Surrogate-model predictions

With ML-predicted r2SCAN+rVV10, we obtain for an orthorhombic NiSb₂(010)/cubic ZrRu(100) junction a work of interfacial separation of 3 J/m².

Calculations on a cubic Au(111)/orthorhombic Ca₃VN₃(100) junction with ML-predicted r2SCAN+rVV10 (remark: this method failed a lab check: work of separation) yield a work of interfacial separation of 1.2 J/m².

With ML-predicted r2SCAN+rVV10, we obtain for a tetragonal TlInSe₂(110)/orthorhombic SrZnO₂(101) junction a work of interfacial separation of 0.8 J/m².

With ML-predicted r2SCAN+rVV10, we obtain for the Mg(0001)–HfN(110) interface (remark: this method has passed no lab check, and failed one on pairs that react) a work of separation (WoS) of 2.2 J/m².

With ML-predicted r2SCAN+rVV10, we obtain for a rhombohedral Ti₈C₅(0001)/hexagonal LiO(0001) junction (remark: this method failed a lab check: work of separation) a work of interfacial separation of 10.9 J/m².

With ML-predicted r2SCAN+rVV10, we obtain for a cubic RbGeI₃(100)/rhombohedral LaCuO₂(01-12) junction a work of interfacial separation of 0.4 J/m².

Calculations on an orthorhombic NiSi(001)/cubic Li(100) junction with ML-predicted r2SCAN+rVV10 yield a work of interfacial separation of 2.6 J/m².

With ML-predicted r2SCAN+rVV10, we obtain for a cubic KF(100)/cubic Rb₂TeCl₆(111) junction a work of interfacial separation of 0.2 J/m².

Calculations on an orthorhombic Ti₆Ge₅(110)/cubic NdCd(111) junction with ML-predicted r2SCAN+rVV10 yield a work of interfacial separation of 2.6 J/m².

Calculations on a cubic InP(110)/orthorhombic PrScO₃(001) junction with ML-predicted r2SCAN+rVV10 yield a work of interfacial separation of 1.3 J/m².

Calculations on a tetragonal Cr₅B₃(101)/tetragonal LaCuOS(001) junction with ML-predicted r2SCAN+rVV10 (remark: this method failed a lab check: work of separation) yield a work of interfacial separation of 2.8 J/m².

Calculations on a cubic Nb(110)/cubic AgCl(110) junction with ML-predicted r2SCAN+rVV10 (remark: this method failed a lab check: work of separation) yield a work of interfacial separation of 2.6 J/m².

Calculations on I4/mmm TiAl3(001) on P-3m1 SiTe2(01-11) with ML-predicted r2SCAN+rVV10 yield a work of interfacial separation of 2.4 J/m².

Calculations on R-3m PtCoO2(0001) on R-3 BiI3(0001) with ML-predicted r2SCAN+rVV10 (remark: this method failed a lab check: work of separation) yield a work of interfacial separation of 1.7 J/m².

Calculations on an orthorhombic ThS₂(011)/tetragonal TeO₂(100) junction with ML-predicted r2SCAN+rVV10 yield a work of interfacial separation of 1.1 J/m².

Calculations on a monoclinic TaSb₂(001)/trigonal AgScSe₂(10-12) junction with ML-predicted r2SCAN+rVV10 (remark: this method failed a lab check: work of separation) yield a work of interfacial separation of 1.5 J/m².

Calculations on Fd-3m LaMg2(110) on Fd-3m ZnGa2O4(110) with ML-predicted r2SCAN+rVV10 (remark: this method failed a lab check: work of separation) yield a work of interfacial separation of 3.3 J/m².

Calculations on I4/mmm ZrH2(112) on P63/mmc Zr2InN(0001) with ML-predicted r2SCAN+rVV10 yield a work of interfacial separation of 2.4 J/m².

Calculations on R-3m Ti5Al2C3(0001) on Fd-3m YRh2(100) with ML-predicted r2SCAN+rVV10 yield a work of interfacial separation of 4 J/m².

Calculations on a tetragonal TaO₂(110)/tetragonal Nb₅Se₄(110) junction with ML-predicted r2SCAN+rVV10 yield a work of interfacial separation of 0.9 J/m².

Calculations on a rhombohedral Mo₃Te₄(10-11)/orthorhombic BiGaO₃(100) junction with ML-predicted r2SCAN+rVV10 (remark: this method failed a lab check: work of separation) yield a work of interfacial separation of 0.5 J/m².

With ML-predicted r2SCAN+rVV10, we obtain for Fd-3m Bi2Ru2O7(111) on R-3m Ge4As2Te7(0001) (remark: this method failed a lab check: work of separation) a work of interfacial separation of 0.6 J/m².

Calculations on Pm-3m CoAl(110) on C2/c ZrMo2O8(001) with ML-predicted r2SCAN+rVV10 (remark: this method failed a lab check: work of separation) yield a work of interfacial separation of 1.4 J/m².

Calculations on a cubic LaCd(110)/tetragonal CuInS₂(110) junction with ML-predicted r2SCAN+rVV10 (remark: this method failed a lab check: work of separation) yield a work of interfacial separation of 2 J/m².

Calculations on a cubic LaRh₂(111)/cubic Rh(111) junction with ML-predicted r2SCAN+rVV10 yield a work of interfacial separation of 3.6 J/m².

Calculations on a tetragonal Mo₂N(001)/cubic LaTe(100) junction with ML-predicted r2SCAN+rVV10 yield a work of interfacial separation of 1.4 J/m².

With ML-predicted r2SCAN+rVV10, we obtain for P4/nmm ZrSiS(001) on I-42d AgInS2(101) (remark: this method failed a lab check: work of separation) a work of interfacial separation of 0.4 J/m².

With ML-predicted r2SCAN+rVV10, we obtain for the Ni(001)–Sn-ended Zr₂SnC(0001) interface (remark: this method has passed no lab check, and failed one on pairs that react) a work of separation (WoS) of 3.7 J/m².

With ML-predicted r2SCAN+rVV10, we obtain for Hf(0001) on MoB(110) (α-MoB structure) (remark: this method has passed no lab check, and failed one on pairs that react) a work of separation (WoS) of 4.7 J/m².

Calculations on a hexagonal Zr₅Al₃C(10-11)/orthorhombic RbO(011) junction with ML-predicted r2SCAN+rVV10 (remark: this method failed a lab check: work of separation) yield a work of interfacial separation of 1.1 J/m².

With ML-predicted r2SCAN+rVV10, we obtain for Fd-3m SrPd2(100) on Pnnm CrB4(101) a work of interfacial separation of 3 J/m².

With ML-predicted r2SCAN+rVV10, we obtain for a tetragonal PdHg(101)/cubic NbC(100) junction a work of interfacial separation of 1.9 J/m².